Estimates for ideal, clean interfaces

Task: estimate the estimated r2SCAN+rVV10 result for Fm-3m Au(110) on P6/mmm VB2(10-11).
Answer: work of separation 2.61 J/m²